Every entry in this file is a machine-learned estimate of what the listed functional would return, not a calculated or measured result. Some random noise has been added.

In estimated HSE06, the E_b for neutral defects (positive = bound) associated with the Ti_i-Co_i complex in 2H-MoS2 (P63/mmc) is 1.8 eV.
[estimated HSE06] The pair stabilization energy (energy saved by combining two neutral defects into a neutral complex) for the V_W defect adjacent to substitutional hafnium on the W site in WSe2 monolayer is about 0.11 eV.
The estimated HSE06 pair binding energy (neutral pair from neutral constituents, energy released on pairing) for a Pt–H defect pair (Pt_i–H_As) in cubic GaAs is 3.19 eV.
If you need the binding energy Eb (isolated defects minus complex) for neutral defects for the complex formed by an As dopant on a Si site and a Sb dopant on a Ge site (As_Si–Sb_Ge) in zinc-blende SiGe (#216, chemically ordered alloy), estimated HSE06 gives about 0.1 eV.
The short answer is that the estimated r2SCAN+rVV10 relaxed film-substrate work of separation for the Tl(0001)/Ti-terminated Ti2AlN(0001) boundary decorated with zirconium at 1/3 monolayer coverage (remark: this method has passed no lab check, and failed one on pairs that react) is 2.3 J/m2.
The estimated HSE06 functional places the binding energy (positive if they attract) (between neutral defects) for Fe_Si-Coᵢ in diamond cubic silicon (Fd3̄m, #227) at about 1.6 eV.
Note that the estimated HSE06 binding energy (> 0 is attractive) for neutral pair from neutral constituents for Au on Si's site next to Co on Si's site in diamond cubic Si (Fd-3m) is 0.5 eV.
The estimated r2SCAN+rVV10 result for the relaxed work of separation (impurity left on the energetically preferred surface) of the Au(111)/Ti-terminated PbTiO3(100) junction incorporating 13.8 boron atoms per square nanometre (remark: this method failed a lab check: a work of adhesion's change between two substrates) is about 1.8 J/m2.
In this work, the film-substrate work of separation (including relaxation, with the impurity remaining on the surface where it is more stable) for an overlayer of CuPd(110) on VN(001) with sulfur impurities at 1.1e15 cm⁻² at the buried interface (remark: not checked against measurements) at the estimated r2SCAN level is 0.86 J/m2.
Our estimated r2SCAN estimate of the interface segregation energy for TiAl3 on Si(111) with a single antimony atom replacing Si at the interface (remark: an idealized interface) is about -1.2 eV.
Within estimated HSE06, the association energy (positive means attraction) for neutral defects for S on Si's site next to interstitial Al in diamond cubic Si (Fd-3m) comes to about 1.5 eV.
